The (11-1) surface of K3PaU2As6 (space group C2/m) (from the bulk band edges) was studied in ML-DFT-r2SCAN, where its ionization energy equals 3.82 eV. The (01-11) surface plane of Ca1 S4 Zn3 (space group P3m1) (from the bulk band edges) was studied in ML-DFT-r2SCAN, where its ionization energy equals 5.46 eV. Within ML-DFT-HSE06, the (1 1 0) surface plane of F3 O2 Tl2 V1 (space group Pnma) (from the bulk band edges) is found to have an ionization energy of 7.12 eV. The (11-20) surface plane of Ba4 Cl6 O1 (space group P63mc) (from the bulk band edges) was studied in ML-r2SCAN+rVV10, where its ionization energy equals 6.36 eV. The (1 1 0) surface plane of Na8 Ni20 O30 Pd3 (space group Pnma) (from the bulk band edges) was studied in ML-r2SCAN+U, where its ionization energy equals 4.57 eV. Within ML-DFT-r2SCAN, the (1 -2 0) surface plane of C30H30Gd2N2O16 (space group P-1) (from the bulk band edges) is found to have an ionization energy of 6.38 eV. The (1 3 2) surface plane of Ba1 Na1 O4 V1 (space group Cmcm) (from the bulk band edges) was studied in ML-DFT-r2SCAN, where its ionization energy equals 6.52 eV. Within ML-DFT-r2SCAN, the (0 0 1) surface plane of Cl4 Cs2 Pt1 (space group P4/ncc) (from the bulk band edges) is found to have an ionization energy of 4.51 eV. Within ML-DFT-HSE06, the (0001) surface of AgRuF6 (space group R-3) (from the bulk band edges) is found to have an ionization energy of 8.80 eV. Within ML-DFT-r2SCAN, the (001) surface of MoAs2O6 (space group P-1) (from the bulk band edges) is found to have an ionization energy of 7.08 eV. The (0001) surface plane of Ca1 O3 Pb1 (space group R-3) (from the bulk band edges) was studied in ML-DFT-r2SCAN, where its ionization energy equals 4.76 eV. The (0 0 1) surface plane of GeO(SO4)·H2O (space group P212121) (from the bulk band edges) was studied in ML-DFT-HSE06, where its ionization energy equals 9.86 eV. The (110) surface of Cu5In2Al3O10 (space group C2/m) (from the bulk band edges) was studied in ML-DFT-HSE06, where its ionization energy equals 5.52 eV. Within ML-DFT-r2SCAN, the (10-11) surface plane of Co1 Fe1 La1 O6 Sc1 (space group R-3) (from the bulk band edges) is found to have an ionization energy of 5.06 eV. The (0 1 0) surface plane of F1 O2 Ta1 (space group C2/c) (from the bulk band edges) was studied in ML-DFT-HSE06, where its ionization energy equals 9.68 eV. Within ML-DFT-HSE06, the (0 0 1) surface plane of Fe1 Li1 O7 P2 (space group P-1) (from the bulk band edges) is found to have an ionization energy of 9.28 eV. Within ML-DFT-HSE06, the (01-12) surface plane of Br1 Lu1 O1 (space group R-3m) (from the bulk band edges) is found to have an ionization energy of 7.42 eV. The (1 1 2) surface plane of Be1 Cd1 Se2 (space group P-4m2) (from the bulk band edges) was studied in ML-DFT-HSE06, where its ionization energy equals 6.11 eV. The (1 1 0) surface plane of anticotunnite Li2S (from the bulk band edges) was studied in ML-r2SCAN+rVV10, where its ionization energy equals 5.18 eV. Within ML-DFT-HSE06, the (1 0 0) surface plane of Li2 Mo1 O4 (space group Pnma) (from the bulk band edges) is found to have an ionization energy of 7.96 eV. The (110) surface of Sr4CaO5 (space group I4/m) (from the bulk band edges) was studied in ML-DFT-HSE06, where its ionization energy equals 4.47 eV. The (2 2 1) surface plane of Ga2 S2 Se1 (space group Cc) (from the bulk band edges) was studied in ML-DFT-r2SCAN, where its ionization energy equals 6.22 eV. Within ML-DFT-HSE06, the (310) surface of Ca4Al6PoO12 (space group I-43m) (from the bulk band edges) is found to have an ionization energy of 5.58 eV. Within ML-DFT-r2SCAN, the (0 0 1) surface plane of Cu2 H2 K1 O10 S2 (space group C2/m) (from the bulk band edges) is found to have an ionization energy of 6.92 eV.